Machine-learning estimates, not calculations

W replacing Ca paired with Al replacing Ca in fluorite CaF2 was studied in ML-predicted HSE, where its association energy (neutral pair from neutral constituents, positive = bound) equals 1.31 eV.
B on Si's site next to Mg on C's site in 4H-SiC in P63mc was studied in surrogate HSE, where its association energy (Fermi level in the middle of the gap, positive = bound) equals 1.58 eV.